{"compound": "Ga3MoCa2", "space_group": "P6_3/mmc, hexagonal", "method": "ML-r2SCAN", "Debye temperature [K]": 370}
{"compound": "Ba2La2O5", "space_group": "P21/c", "method": "ML-r2SCAN shifted to the HSE06 gap", "direct absorption at 589 nm [per μm]": 0}
{"compound": "MnZnCoTe3Pd2S", "space_group": "Ama2, orthorhombic", "method": "ML-r2SCAN+rVV10", "cohesive energy with spin-orbit coupling [eV/atom]": 3.5}
{"compound": "Cs13Cd2", "space_group": "P-1", "method": "ML-r2SCAN+rVV10", "plasmonic quality −ε1/ε2 at 633 nm": 1.1}